Surrogate-model predictions

crystal & method & remark & result \\
\hline
P6$_{3}$mc CdS(10$\bar{1}$0)/I4/mmm Sr$_{4}$P$_{2}$O(110) & ML-r2SCAN+rVV10 & - & separation work 0.9 J/m² \\
P6$_{3}$/mmc PtSn(10$\bar{1}$1)/P$\bar{1}$ Fe$_{3}$Al$_{2}$Si$_{3}$(001) & ML-r2SCAN+rVV10 & this method failed a lab check: work of separation & separation work 3.4 J/m² \\
P42/mnm CoGa3(001) on Fm-3m Ni(100) & ML-r2SCAN+rVV10 & - & separation work 3.8 J/m² \\
P-3m1 SiTe2(0001) on P6/mmm YCu5(10-10) & ML-r2SCAN+rVV10 & - & separation work 2.2 J/m² \\
I$\bar{4}$3m Li$_{3}$NbO$_{4}$(110)/F$\bar{4}$3m CdS(110) & ML-r2SCAN+rVV10 & - & separation work 0.6 J/m² \\
Cmc2$_{1}$ MoP$_{2}$(010)/Fm$\bar{3}$m RbCl(100) & ML-r2SCAN+rVV10 & this method failed a lab check: work of separation & separation work 0.3 J/m² \\
P2$_{1}$/c MoO$_{2}$(010)/R$\bar{3}$c GaF$_{3}$(0001) & ML-r2SCAN+rVV10 & this method failed a lab check: work of separation & separation work 1.6 J/m² \\
Im$\bar{3}$m Li(110)/Cmcm BaPdS$_{2}$(010) & ML-r2SCAN+rVV10 & this method failed a lab check: work of separation & separation work 1.4 J/m² \\
Cmcm Fe3Al2Si4(001) on Pnma MoO3(100) & ML-r2SCAN+rVV10 & this method failed a lab check: work of separation & separation work 2.2 J/m² \\
Im$\bar{3}$m Ta(110)/P4$_{2}$/mnm SnO$_{2}$(110) & ML-r2SCAN+rVV10 & this method failed a lab check: work of separation & separation work 3.2 J/m² \\
P$\bar{6}$m2 TaN(10$\bar{1}$0)/Fd$\bar{3}$m YNi$_{2}$(111) & ML-r2SCAN+rVV10 & - & separation work 3 J/m² \\
P6/mmm YB$_{2}$(11$\bar{2}$0)/Fm$\bar{3}$m Pd(111) & ML-r2SCAN+rVV10 & - & separation work 4.1 J/m² \\
Pm$\bar{3}$m CuAu$_{3}$(111)/P6/mmm NdGa$_{2}$(0001) & ML-r2SCAN+rVV10 & - & separation work 2.7 J/m² \\
Fm$\bar{3}$m ZrN(100)/P6$_{3}$/mmc Tb(0001) & ML-r2SCAN+rVV10 & - & separation work 2.2 J/m² \\
Fd-3m TiW(100) [bcc (100)] on Fm-3m HfO2(111) & ML-r2SCAN+rVV10 & this method failed a lab check: work of separation & separation work 2.2 J/m² \\
Fm$\bar{3}$m NaI(100)/F$\bar{4}$3m LuNiSb(100) & ML-r2SCAN+rVV10 & - & separation work 1 J/m² \\
I4/mcm Fe$_{2}$B(001)/C2/c BiVO$_{4}$(010) & ML-r2SCAN+rVV10 & this method failed a lab check: work of separation & separation work 1.9 J/m² \\
P63/mmc NbSe2(0001) on P-31m CdAs2O6(10-11) & ML-r2SCAN+rVV10 & this method failed a lab check: work of separation & separation work 0.3 J/m² \\
La(001) coating on SnO(001) & ML-r2SCAN+rVV10 & this method failed a lab check: a work of adhesion's change between two substrates & ideal work of separation (W$_{sep}$) 0.9 J/m² \\
Pmmn RuB$_{2}$(110)/Pm$\bar{3}$n V$_{3}$Sb(110) & ML-r2SCAN+rVV10 & - & separation work 5.3 J/m² \\
Fm$\bar{3}$m Pb(100)/I4/mcm TlInTe$_{2}$(100) & ML-r2SCAN+rVV10 & this method failed a lab check: work of separation & separation work 0.4 J/m² \\
Cmcm ScSi(001)/R$\bar{3}$m B(01$\bar{1}$2) & ML-r2SCAN+rVV10 & this method failed a lab check: work of separation & separation work 3 J/m² \\
Fm$\bar{3}$m BaTe(100)/I$\bar{4}$ Cu$_{2}$ZnSnSe$_{4}$(100) & ML-r2SCAN+rVV10 & - & separation work 0.4 J/m² \\
Fm-3m HfB12(110) on Cmcm NaAlF4(010) & ML-r2SCAN+rVV10 & this method failed a lab check: work of separation & separation work 0.9 J/m² \\
P6$_{3}$/mmc Ti$_{2}$GaC(0001)/Pnma YScO$_{3}$(110) & ML-r2SCAN+rVV10 & this method failed a lab check: work of separation & separation work 2.3 J/m² \\
F$\bar{4}$3m ZnTe(100)/P4/nmm PrSF(001) & ML-r2SCAN+rVV10 & - & separation work 0.4 J/m² \\
P6$_{3}$/mmc Mg(10$\bar{1}$0)/P4$_{2}$/nmc HgI$_{2}$(001) & ML-r2SCAN+rVV10 & this method failed a lab check: work of separation & separation work 1 J/m² \\
P4/mmm FePt(001)/P6$_{3}$/m Nb$_{3}$S$_{4}$(10$\bar{1}$0) & ML-r2SCAN+rVV10 & - & separation work 2.6 J/m² \\
Pm$\bar{3}$n V$_{3}$Ge(100)/P4$_{2}$/mnm SnO$_{2}$(100) & ML-r2SCAN+rVV10 & this method failed a lab check: work of separation & separation work 3.1 J/m² \\
P6/mmm YB2(10-11) on P-3m1 Sc2C(10-10) & ML-r2SCAN+rVV10 & - & separation work 1.8 J/m² \\
P-43m Cu3TaS4(110) on Pnma CaTiO3(100) & ML-r2SCAN+rVV10 & - & separation work 0.9 J/m² \\
Fd$\bar{3}$m YIr$_{2}$(110)/Fm$\bar{3}$m Pd(110) & ML-r2SCAN+rVV10 & - & separation work 4.8 J/m² \\